Surrogate-model predictions for known or invented materials:

HfC on a GaN(000-1) substrate / ML-r2SCAN with HSE06 band edges (remark: this method failed a lab check) / hole barrier height: 2.8 eV
ZrW2 on ZnS(001) / ML-r2SCAN with HSE06 band edges (remark: this method failed a lab check) / hole barrier height: 2.4 eV
TiH2 on a Ga2AsSb(001) substrate / ML-r2SCAN with HSE06 band edges (remark: this method failed a lab check) / hole barrier height: 0.4 eV
TaPt3 on a ZnO(000-1) substrate / ML-r2SCAN with HSE06 band edges (remark: this method failed a lab check) / hole barrier height: 2.2 eV
RhTe2 on ZnS(001) / ML-r2SCAN with HSE06 band edges (remark: this method failed a lab check) / hole barrier height: 1.3 eV
Nb2AlC on a Ge(111) substrate / ML-r2SCAN with HSE06 band edges (remark: this method failed a lab check) / hole barrier height: 0.2 eV
TiRe on BAs(001) / ML-r2SCAN with HSE06 band edges (remark: this method failed a lab check) / hole barrier height: 0.6 eV
Sc5Si3 on 4H-SiC(000-1) / ML-r2SCAN with HSE06 band edges (remark: this method failed a lab check) / hole barrier height: 1.9 eV
ScCu on a 4H-SiC(000-1) substrate / ML-r2SCAN with HSE06 band edges (remark: this method failed a lab check) / hole barrier height: 1.7 eV
IrSn on O-terminated diamond(111) / ML-r2SCAN with HSE06 band edges (remark: this method failed a lab check) / hole barrier height: 1.4 eV
ErSi on a H-terminated diamond(100) substrate / ML-r2SCAN with HSE06 band edges (remark: this method failed a lab check; 4f levels left out) / hole barrier height: 1.2 eV
V3Rh on 6H-SiC(000-1) / ML-r2SCAN with HSE06 band edges (remark: this method failed a lab check) / hole barrier height: 1.7 eV